Machine-learning estimates, not calculations

[surrogate r2SCAN+rVV10] orthorhombic Cr3C2(001)/tetragonal VNi3(101) interface: work of interfacial separation = 5.13 J/m2
[surrogate r2SCAN+rVV10] Cmcm ScGe(010) on R-3c Zr3O(10-11): work of interfacial separation = 2.34 J/m2